{"formula": "ScAs on CdTe(001)", "xc": "ML-r2SCAN", "interfacial energy γ [J m⁻²]": 0.43}
{"formula": "Ag2GeTe2Se(150) slab", "sg": "Cmc21", "xc": "ML-RPBE", "DFT-RPBE adsorption energy E_ads of H [eV]": 0.33}
{"formula": "Ti0.69Nb0.31OxNy glass (N/(N+O) = 0.08)", "xc": "ML-r²SCAN with HSE06's shift", "remark": "a learned potential made the glass; this method failed a lab check", "estimated Tauc optical gap [eV]": 3.68}
{"formula": "Pt8CoY2", "sg": "Pca21", "xc": "ML-r2SCAN", "Drude plasma frequency [eV]": 3.01}
{"formula": "Sn3Ca3O4", "sg": "R-3m", "case": "Sn–Ca antisite pair, charge: 0", "xc": "ML-r2SCAN", "formation energy of a close antisite pair [eV]": 2.90}
{"formula": "TiEu2BaO7", "sg": "P21/c", "xc": "ML-r2SCAN", "K0 [GPa]": 95}
{"formula": "Sn4Fe3", "sg": "C2/m", "xc": "ML-r2SCAN", "modulus of elasticity in shear [GPa]": 44.0}
{"formula": "Ca2MnMoO6", "sg": "C2/m", "xc": "ML-r²SCAN+U", "estimated band-gap energy [eV]": 0.91}
{"formula": "Ca4RuO6", "sg": "R-3c", "case": "(11-20) surface, from the bulk band edges", "xc": "ML-HSE06", "IP [eV]": 3.65}
{"formula": "Hf0.84Ba0.16O1.84 glass", "xc": "ML-r²SCAN+rVV10", "remark": "a learned potential made the glass", "formation energy relative to the pure elements [eV atom⁻¹]": -3.69}
{"formula": "MgLa on SiGe(110)", "xc": "ML-r²SCAN with HSE06 band edges", "remark": "this method failed a lab check", "Schottky barrier height for electrons [eV]": 0.67}
{"formula": "cubic C(110) covered by Al(100), lattice match 2", "xc": "ML-r²SCAN+rVV10 with HSE06 band edges", "remark": "this method failed a lab check", "Schottky barrier height for electrons [eV]": 4.30}
{"formula": "Ga3PtRh(101) slab", "sg": "Immm", "xc": "ML-r2SCAN", "workfunction [eV]": 4.56}
{"formula": "TiAl on diamond(001)", "xc": "ML-r2SCAN", "interfacial energy γ [J m⁻²]": 2.78}
{"formula": "bilayer of PbAs2Se4", "xc": "ML-r²SCAN+rVV10", "remark": "this method failed a lab check", "work of separation W_sep [J m⁻²]": 0.323}
{"formula": "Cr3Ir/amorphous HfSiO4", "xc": "ML-r2SCAN", "remark": "a learned potential made the glass", "unrelaxed W_sep [J m⁻²]": 1.69}
{"formula": "Rh2Os4Ni5(001) slab", "sg": "I41/a", "xc": "ML-BEEF-vdW, on RPBE's structures", "E_ads(H) from BEEF-vdW [eV]": -0.43}
{"formula": "Hf3Lu4S12", "sg": "C2/m", "xc": "ML-r2SCAN", "effective mass of a hole (m*h) [m0]": 1.03}
{"formula": "H4C", "sg": "R-3m", "case": "point defect Si(C)", "xc": "ML-r²SCAN with HSE06 band edges", "remark": "further charges may be stable", "(0/1-) acceptor level above the valence band [eV]": 6.39}
{"formula": "α-Gd2NCl3", "xc": "ML-HSE06", "estimated band-gap energy [eV]": 4.77}
{"formula": "Al3Cs4Ge3O12Cl", "sg": "P-43n", "case": "neutral point defect v(Al), Al-rich", "xc": "ML-r2SCAN", "formation energy E_f [eV]": 13.69}
{"formula": "Ta0.43Nb0.29Hf0.16Ge0.12O2.36 glass", "xc": "ML-r²SCAN+rVV10", "remark": "a learned potential made the glass", "density ρ [g/cm^3]": 6.30}
{"formula": "CoAgS2", "sg": "P21/m", "case": "neutral point defect v(Ag), Ag-rich", "xc": "ML-r2SCAN", "formation energy E_f [eV]": 0.66}
{"formula": "V2Pt2K2OS7", "sg": "P-1", "xc": "ML-r²SCAN+rVV10", "estimated band-gap energy [eV]": 1.31}